Estimates, from a fitted model

Each compound, then its ML-estimated heat conductivity [W/(m K)]
Bi2.6As0.4S2 = 0.73
SrSiAg2Se4 = 0.499
SrClI = 0.84
lanthanum yttrium selenide LaY3Se6 = 1.18
MnV3Ag9Se13 = 0.71
lutetium hafnate = 1.78
barium ruthenium iridium oxide BaRu0.9Ir0.1O3 = 1.66
Nd-Al-In compound NdAl1.29In1.71 = 30.1